# Approximate values from a learned model (not first-principles results)

* Cu(111) on PbF2(110) (fluorite structure): ML-r2SCAN+rVV10 with HSE06 band edges barrier height Φ_Bn 2.5 eV
* Pb (111)/PbO (001) (litharge structure) interface: ML-r2SCAN+rVV10 with HSE06 band edges barrier height Φ_Bn 0.9 eV
* NiAl (110)/ZnF2 (110) (rutile structure) interface: ML-r2SCAN+rVV10 with HSE06 band edges barrier height Φ_Bn 1.2 eV
* Tl(0001) on Y2O3(110) (bixbyite structure): ML-r2SCAN+rVV10 with HSE06 band edges barrier height Φ_Bn 2.3 eV
* Ag (001)/LaPO4 (001) (monazite structure) interface: ML-r2SCAN+rVV10 with HSE06 band edges barrier height Φ_Bn 3.1 eV
* Re (0001)/HfO2 (001) (baddeleyite structure) interface: ML-r2SCAN+rVV10 with HSE06 band edges barrier height Φ_Bn 1.8 eV
* Al(111) on SiO2(101) (α-cristobalite structure): ML-r2SCAN+rVV10 with HSE06 band edges barrier height Φ_Bn 3.2 eV
* Re (0001)/Li3PO4 (010) (lithiophosphate structure) interface: ML-r2SCAN+rVV10 with HSE06 band edges barrier height Φ_Bn 4.1 eV
* AgMg(110) on Y2SiO5(−111) (X2 oxyorthosilicate structure): ML-r2SCAN+rVV10 with HSE06 band edges barrier height Φ_Bn 2.2 eV
* RuAl(110) on AlF3(10−10) (rhombohedral trifluoride structure): ML-r2SCAN+rVV10 with HSE06 band edges barrier height Φ_Bn 2.6 eV
* NiAl (110)/In2O3 (110) (bixbyite structure) interface: ML-r2SCAN+rVV10 with HSE06 band edges barrier height Φ_Bn -0.3 eV
* Nb (110)/Ta2O5 (110) (B-type pentoxide structure) interface: ML-r2SCAN+rVV10 with HSE06 band edges barrier height Φ_Bn 0.7 eV
* La (001)/YF3 (010) (β-YF3 structure) interface: ML-r2SCAN+rVV10 with HSE06 band edges barrier height Φ_Bn 2.4 eV
* Sc (0001)/LiAlO2 (100) (γ-LiAlO2 structure) interface: ML-r2SCAN+rVV10 with HSE06 band edges barrier height Φ_Bn 1.4 eV
* Ir(001) on YVO4(100) (zircon structure): ML-r2SCAN+rVV10 with HSE06 band edges barrier height Φ_Bn 0.8 eV
* Li (110)/YF3 (001) (β-YF3 structure) interface: ML-r2SCAN+rVV10 with HSE06 band edges barrier height Φ_Bn 2.3 eV
* CuAu (101)/MgCO3 (10−14) (calcite structure) interface: ML-r2SCAN+rVV10 with HSE06 band edges barrier height Φ_Bn 3.1 eV
* Sr (001)/Al2O3 (0001) (corundum structure) interface: ML-r2SCAN+rVV10 with HSE06 band edges barrier height Φ_Bn 2.7 eV
* Ru (0001)/YF3 (111) (β-YF3 structure) interface: ML-r2SCAN+rVV10 with HSE06 band edges barrier height Φ_Bn 4.2 eV
* Cu (001)/TiO2 (101) (anatase structure) interface: ML-r2SCAN+rVV10 with HSE06 band edges barrier height Φ_Bn 0.1 eV
* TiN (001)/K-terminated KMgF3 (001) (cubic perovskite structure) interface: ML-r2SCAN+rVV10 with HSE06 band edges barrier height Φ_Bn 3.0 eV
* Cu (111)/La-terminated La2SiO5 (010) (X1 oxyorthosilicate structure) interface: ML-r2SCAN+rVV10 with HSE06 band edges barrier height Φ_Bn 2.5 eV
* Cu (111)/BaF2 (110) (fluorite structure) interface: ML-r2SCAN+rVV10 with HSE06 band edges barrier height Φ_Bn 4.1 eV
* Cd(0001) on YF3(111) (β-YF3 structure): ML-r2SCAN+rVV10 with HSE06 band edges barrier height Φ_Bn 3.9 eV
* Au (001)/SnO2 (100) (rutile structure) interface: ML-r2SCAN+rVV10 with HSE06 band edges barrier height Φ_Bn -0.4 eV
* RuAl (110)/ZnO (11−20) (wurtzite structure) interface: ML-r2SCAN+rVV10 with HSE06 band edges barrier height Φ_Bn 0.0 eV
* Tl(0001) on YF3(001) (β-YF3 structure): ML-r2SCAN+rVV10 with HSE06 band edges barrier height Φ_Bn 3.8 eV
* TiAl (101)/MgTiO3 (0001) (ilmenite structure) interface: ML-r2SCAN+rVV10 with HSE06 band edges barrier height Φ_Bn 0.6 eV
* Au (001)/ZnF2 (100) (rutile structure) interface: ML-r2SCAN+rVV10 with HSE06 band edges barrier height Φ_Bn 1.1 eV
* W (110)/KCl (110) (rock salt structure) interface: ML-r2SCAN+rVV10 with HSE06 band edges barrier height Φ_Bn 2.1 eV
* Ti(0001) on Bi2O3(−101) (bismite structure): ML-r2SCAN+rVV10 with HSE06 band edges barrier height Φ_Bn 1.2 eV
* Be(0001) on TiO2(101) (anatase structure): ML-r2SCAN+rVV10 with HSE06 band edges barrier height Φ_Bn 0.2 eV